ML-r2SCAN gives OsW on top of a-HfO2 (remark: a learned potential made the glass; this method failed a lab check) an effective work function (EWF) of 4.10 eV.
ML-r2SCAN gives CoMn on top of a-HfSiO4 (remark: a learned potential made the glass; this method failed a lab check) an effective work function (EWF) of 4.41 eV.
ML-r2SCAN gives Ti3Pd on top of a-SiO2 (remark: a learned potential made the glass; this method failed a lab check) an effective work function (EWF) of 3.88 eV.
ML-r2SCAN gives crystalline Nb3Ca on top of a-HfO2 (remark: a learned potential made the glass; this method failed a lab check) an effective work function (EWF) of 3.40 eV.
ML-r2SCAN predicts that Co3Fe on top of a-HfO2, with 4.5 interfacial O atoms per nm² (remark: a learned potential made the glass; this method failed a lab check) has an effective work function (EWF) of 4.83 eV.
ML-r2SCAN predicts that WY on top of a-ZrO2 (remark: a learned potential made the glass; this method failed a lab check) has an effective work function (EWF) of 3.55 eV.
ML-r2SCAN gives BiOs on top of a-ZrO2 (remark: a learned potential made the glass; this method failed a lab check) an effective work function (EWF) of 4.27 eV.
ML-r2SCAN gives TiN on amorphous ZrO2 (remark: a learned potential made the glass; this method failed a lab check) an effective work function (EWF) of 3.64 eV.